Surrogate-model predictions (not calculations):

At the ML-r2SCAN+rVV10 level, Al1 I1 Na2 O6 in #146 shows a predicted band gap of 3.4 eV.

According to ML-hybrid DFT (HSE06), Be2 Cd1 O12 Rh2 Ru4 in #57 has a predicted band gap of 1.1 eV.